Machine-learning estimates, not calculations

At the ML-predicted HSE06 level, Na substituting for Hf and the Hf vacancy on neighbouring sites in baddeleyite-type HfO2 shows a binding energy (positive if they attract) (Fermi level at mid-gap) of -1.49 eV.